Formula & Symmetry & Theory & ε$_∞$ \\
\hline
NaCaBiWO$_6$ & R3 & ML-HSE & 4.26 \\